Approximate values: calculated results with some random noise added.

The approximate HSE06 + SOC prediction for the segregation energy from the bulk of Sb for Si in the film (site 3, with 3 Ti, 1 Ge and 2 Si as neighbours) at a contact of amorphous Ti0.50(Si,Ge)0.50 on Si0.5Ge0.5, sample 17 is -1.3 eV.
Our approximate r2SCAN+rVV10 with HSE06 band edges estimate of the hole barrier from the lower sheet into the upper for HfS3/SnS bilayer (remark: this method failed a lab check: barrier for holes) is 1.9 eV.
The value we adopt for the approximate DFT (r2SCAN) segregation energy per defect of a Σ5(310) Cu grain boundary with C at interstitial sites 1 and 2 is about -0.40 eV.
Within the approximate DFT (r2SCAN) approximation, the energy relative to the main interface site (in place of Ga, in the interior of In0.5Ga0.5As) for Cd in place of Al, Ga or In at the interface of In0.5Al0.5As on In0.5Ga0.5As(001) (1.44×10¹⁴ per cm²) takes the value 0.0 eV.
In the case of Ni migration by the interstitial mechanism in GaN (P63mc, wurtzite, charge 0), the upper bound on the migration barrier (in all three dimensions) from approximate DFT (r2SCAN) is about 1.49 eV.
For the binding energy (positive if they attract) (between neutral defects) for a pair made of a substitutional magnesium impurity at the gallium site and a substitutional oxygen impurity at the nitrogen site in hexagonal GaN, the approximate hybrid DFT (HSE06) value is 4.35 eV.
For a substitutional Cd impurity (Ga or In site) at the In0.25Ga0.75N/GaN(0001) interface (2.85 x 10^14 cm^-2) (remark: a nearly equal site gives another shift), we find the approximate DFT (r2SCAN) segregation energy (from the interior of GaN) to be about -0.22 eV.
